Surrogate-model predictions

| crystal | space group | system | functional | migration barrier [eV] |
|---|---|---|---|---|
| CdTe | - | interstitial Si diffusion, +1 charge state | ML-HSE | 0.63 |
| O$_2$Zr | P2$_1$/c, No. 14 | interstitial Zn diffusion, monoclinic, +2 charge state | ML-r²SCAN | 2.15 |
| ZnSe | F-43m | Ti migration by the vacancy mechanism, zinc-blende, on Zn's site, paired with a vacancy of Zn, charge -1 | ML-predicted r²SCAN | 1.58 |
| O$_2$Sn | P4$_2$/mnm, No. 136 | interstitial Br diffusion, rutile, -1 charge state | estimated r²SCAN | 0.36 |
| AsB | F$\bar{4}$3m, No. 216 | interstitial Hf diffusion, zinc-blende, +3 charge state | ML-r²SCAN | 2.51 |
| GeO2 | P42/mnm | Sb migration by the interstitial mechanism, rutile, charge +1 | surrogate r²SCAN | 0.91 |
| AlN | - | interstitial Fe diffusion, +1 charge state | ML-estimated r²SCAN | 1.2 |
| LiTaO3 | R3c | S migration by the vacancy mechanism, rhombohedral, on O's site, paired with a vacancy of O, charge +2 | ML-r²SCAN | 2.1 |